# Output of a DFT surrogate for materials that may not exist

Formula & Space group & Functional & E_form [eV atom⁻¹] \\
\hline
BaNd4Pb15S6Se16 & No. 2 & ML-r2SCAN+rVV10 & -1.1 \\
Ir8La7Sn4Y & No. 71 & ML-DFT-r2SCAN & -0.8 \\
Cd2ZnTeO6 & R3 & ML-DFT-HSE06 & -1.2 \\
Hf3Hg8B6Ru3Pt2 & Pnma & ML-DFT-r2SCAN & -0.3 \\